Neither calculated nor measured, every value below is a machine-learned model's estimate of what the named method would find. Some random noise has been added.

What does estimated r2SCAN give for the impurity-modified work of separation of the interface between Pd(001) and baddeleyite-type ZrO2(-111) containing Cl impurities at 7.9e14 cm⁻² (remark: not checked against measurements)? 0.1 J/m2.
At the estimated r2SCAN+rVV10 level, the work of separation after relaxation for Rh(001) bonded to ThO2(111) (fluorite structure) with F at a coverage of 1/3 ML in between (remark: this method failed a lab check: a work of adhesion's change between two substrates) is 1.60 J/m².
With exchange and correlation described by estimated r2SCAN+rVV10, the relaxed separation work (lower of the values for leaving the impurity on the film or on the substrate) for the W(110)/TiN(110) (rock salt structure) stack with 1.2e15 N atoms per square centimetre between the layers (remark: this method has passed no lab check, and failed one on pairs that react) is 3.1 J/m2.
Using estimated r2SCAN, we find that the relaxed work of separation (impurity left on the energetically preferred surface) for the Au(111)-on-scheelite-type BaWO4(001) interface carrying S at an areal density of 10.6 nm^-2 (remark: not checked against measurements) is about 0.0 J/m2.
